# Properties predicted by machine learning for materials that may not exist

According to ML-HSE06, triclinic K10Rb3La3CBr18 [P-1] has an estimated Eg of 3.04 eV.
At the ML-HSE06 level, Ac3GaAg6Br42 [P4/nmm] shows an estimated Eg of 1.39 eV.
At the ML-HSEsol level, In2SbBrF5 [P4/mmm] shows an estimated Eg of 1.67 eV.
At the ML-HSE06 level, monoclinic BaMgPd2O6 [C2/m] shows an estimated Eg of 3.32 eV.
At the ML-HSE06 level, orthorhombic TiMo4Si2 [Pnnm] shows an estimated Eg of 0.00 eV.
According to ML-G0W0 with spin-orbit coupling, orthorhombic Zn2InAsTe2 [Imm2] has an estimated Eg of 1.45 eV.
At the ML-HSE06 level, monoclinic RbNbO3 [C2/m] shows an estimated Eg of 4.81 eV.
At the ML-HSE06 level, monoclinic CdY4Si3S13 [P2_1] shows an estimated Eg of 3.28 eV.
At the ML-HSE06 level, monoclinic KRbY2Zr2O8 [C2] shows an estimated Eg of 5.50 eV.
At the ML-HSE06 level, trigonal Sr2In4PdO10 [P3_221] shows an estimated Eg of 3.23 eV.
At the ML-HSE06 level, rhombohedral Y6AtO12 [R-3] shows an estimated Eg of 0.98 eV.
According to ML-HSE06, Y4O5 [P-1] has an estimated Eg of 0.73 eV.
According to ML-HSE06, Mg4AlSbS4 [C2221] has an estimated Eg of 2.43 eV.
According to ML-GW (G0W0 from r2SCAN), rhombohedral YMgGaO4 [R3] has an estimated Eg of 6.03 eV.
At the ML-HSE06 level, triclinic NiPtO2 [P-1] shows an estimated Eg of 0.00 eV.
According to ML-HSE06, monoclinic Y3Zn2Al4 [C2/m] has an estimated Eg of 0.00 eV.
At the ML-GW (G0W0 from HSE06) level, BAsO3Se [P21] shows an estimated Eg of 4.49 eV.
According to ML-G0W0 with spin-orbit coupling, Ba8Mg2BeO11 [Pnma] has an estimated Eg of 4.73 eV.
According to ML-HSE06, RbKZn2Cl6 [C2/c] has an estimated Eg of 5.70 eV.
According to ML-HSE06, orthorhombic Tl2PbCoO4 [Pmn2_1] has an estimated Eg of 2.03 eV.
According to ML-HSE06, triclinic C19H12Cl2N2O4 [P-1] has an estimated Eg of 3.01 eV.
At the ML-HSE06 level, Ca2Rh3IrSn4 [P-4m2] shows an estimated Eg of 0.00 eV.
At the ML-HSE06 level, monoclinic Li3Al5N6 [Cm] shows an estimated Eg of 4.76 eV.
According to ML-HSE06, C26H34N4 [P-1] has an estimated Eg of 3.09 eV.